Learned estimates of DFT results for real and hypothetical materials (not calculations).

[an ML model of the study of adsorption in HSE06 (starting from r²SCAN's structures)] iron praseodymium oxide FePrO4 (C2/m, No. 12), (001) surface plane: adsorption energy of OH by HSE06 = 1.69 eV
[ML-DFT-r2SCAN] a-SiO2/a-HfO2 interface with Ge–Eu oxide interlayer (cation ratio 75:25) (remark: a learned potential made the glass; this method failed a lab check; the HfO2 is largely crystalline): threshold shift = -0.176 V